Rough figures, taken from calculations and perturbed at random

monoclinic ZrO2, H interstitial defect adjacent to a substitutional C impurity at the O site by approximate HSE (remark: C_O–H_i(+5) may not be converged; the host may rearrange around C_O(+4)) -> binding energy (positive if they attract) (C_O(+4) + H_i(+1) → C_O–H_i(+5)) 0.41 eV
2H-WS2, H interstitial defect adjacent to a substitutional O impurity at the S site by approximate HSE -> transition level above valence band (+1/0) 1.32 eV
zinc-blende BAs, Al diffusing interstitially, q=+1 by approximate HSE (remark: In r2SCAN a form with the displaced host atom further from the guest, or the host further rearranged, lies up to 0.7 eV below the lowest compact form) -> migration barrier (in all three dimensions) 0.8 eV
3C-SiC, H interstitial defect adjacent to a substitutional N impurity at the C site by approximate HSE -> binding energy (positive if they attract) (Fermi level at the conduction band's bottom) 0.65 eV
wurtzite AlN in P63mc, Be on Al's site next to Hf on Al's site by approximate HSE -> transition level above valence band (+1/0) -0.01 eV
alpha-Al2O3 in R-3c, Ge on Al's site next to Ti on Al's site by approximate HSE -> binding energy (positive if they attract) (between neutral defects) 0.4 eV
wurtzite GaN, missing Ga atom adjacent to a substitutional Fe impurity at the Ga site by approximate HSE -> binding energy (positive if they attract) (Fe_Ga(0) + v_Ga(+1) → Fe_Ga–v_Ga(+1)) 0.3 eV
Y2O3 in Ia-3, S migration by the interstitial mechanism, bixbyite, charge +2 by approximate r²SCAN -> migration barrier (in all three dimensions) 1.27 eV
β-Si3N4 in P63/m, Hf on Si's site next to Si on N's site by approximate HSE (remark: some electrons of Hf_Si–Si_N(-3) may be the host's own) -> transition level below conduction band (-2/-3) 0.42 eV
h-BN, N-on-B antisite adjacent to a substitutional Be impurity at the B site by approximate HSE -> transition level above valence band (+1/0) 1.47 eV
polar orthorhombic HfO2 in Pca2_1, substitutional Si impurity at the Hf site adjacent to a substitutional Al impurity at the Hf site by approximate HSE -> binding energy (positive if they attract) (Al_Hf(-1) + Si_Hf(-2) → Al_Hf–Si_Hf(-3)) 0.15 eV
wurtzite BeO, Ru diffusing interstitially, q=+1, unpaired electrons: 1 by approximate r²SCAN -> migration barrier (within the (0 0 1) plane) 1.78 eV
α-quartz SiO2, substitutional Hf impurity at the Si site adjacent to a substitutional C impurity at the O site by approximate HSE (remark: C_O–Hf_Si(+4) can rearrange into a lower defect; C_O–Hf_Si(+4) has rearranged away from the named sites; C_O–Hf_Si(+4) may not be converged; C_O–Hf_Si(+3) has rearranged away from the named sites; C_O–Hf_Si(+3) may not be converged; the host may rearrange around C_O–Hf_Si(+3); the host may rearrange around C_O–Hf_Si(+4)) -> transition level above valence band (+4/+3) 0.1 eV
rutile SnO2, substitutional N impurity at the O site adjacent to a substitutional Ga impurity at the Sn site by approximate HSE (remark: Ga_Sn–N_O(+4) may not be converged; N_O(+4) may not be converged; the host may rearrange around N_O(+4)) -> binding energy (positive if they attract) (Ga_Sn(0) + N_O(+4) → Ga_Sn–N_O(+4)) 4.5 eV
HfZrO4 in Pc, substitutional Ta impurity at the Hf site adjacent to a substitutional Al impurity at the Hf site, ordered alloy structure by approximate HSE -> binding energy (positive if they attract) (Al_Hf(-1) + Ta_Hf(-1) → Al_Hf–Ta_Hf(-2)) 0.14 eV
hexagonal La2O3 in P-3m1, substitutional Y impurity at the La site adjacent to a substitutional Al impurity at the La site by approximate HSE (remark: the host may rearrange around Al_La–Y_La(+1)) -> transition level above valence band (+1/0) 0.6 eV
monoclinic Ga2O3, missing Ga atom adjacent to a substitutional Mg impurity at the Ga site by approximate HSE (remark: Mg_Ga–v_Ga(+2) can rearrange into a lower defect; the host may rearrange around Mg_Ga–v_Ga(+2); Mg_Ga–v_Ga(+1) can rearrange into a lower defect; the host may rearrange around Mg_Ga–v_Ga(+1); Mg_Ga–v_Ga can rearrange into a lower defect) -> transition level above valence band (+2/+1) 0.03 eV
2H-WSe2 in P63/mmc, Mo on W's site next to a vacancy of W by approximate HSE -> transition level above valence band (-1/-2) 1.12 eV
diamond cubic Si in Fd-3m, Li interstitial defect adjacent to substitutional In by approximate HSE -> binding energy (positive if they attract) (In_Si(-1) + Li_i(+1) → In_Si–Li_i(0)) 0.29 eV
MgO in Fm-3m, Li on Mg's site next to N on O's site by approximate HSE -> binding energy (positive if they attract) (Li_Mg(0) + N_O(+3) → Li_Mg–N_O(+3)) 3.68 eV
InGaZnO4 in P2/m, Zn on Ga's site next to a vacancy of Ga, an ordered alloy by approximate HSE (remark: the host may rearrange around Zn_Ga–v_Ga(0); the host may rearrange around v_Ga(0); v_Ga can rearrange into a lower defect) -> binding energy (positive if they attract) (between neutral defects) 1.35 eV
zinc-blende GaAs in F-43m, O on As's site next to a vacancy of Ga by approximate HSE -> transition level above valence band (0/-1) 0.31 eV
diamond (C), substitutional Sn adjacent to substitutional B by approximate HSE -> binding energy (positive if they attract) (B_C(-1) + Sn_C(0) + h⁺ → B_C–Sn_C(0)) 1.37 eV
zinc-blende CdTe in F-43m, Ga on Cd's site next to P on Te's site by approximate HSE -> binding energy (positive if they attract) (Ga_Cd(+1) + P_Te(-1) → Ga_Cd–P_Te(0)) 0.63 eV